Crystal; Symmetry; Method; Pugh's ratio B/G
La2CoSi3IrRh3; P-6m2, no. 187; ML-r2SCAN meta-GGA; 2.26
Pd6Rh5Zn; Immm; ML-r2SCAN meta-GGA; 2.60